Surrogate-model predictions for possibly hypothetical materials (not simulated directly).

1. RbAg47S24 (space group Pm): ML-r2SCANh calculated density 6.60 g/cm3
2. Nb7Cu6Ag6O31 (space group Pbcn): ML-r2SCAN+U calculated density 6.30 g/cm3
3. AgTe2Se3 (space group Immm): ML-r2SCAN+rVV10 calculated density 6.58 g/cm3
4. Na2Ag2HfS4 (space group C222): ML-r2SCAN+rVV10 calculated density 4.45 g/cm3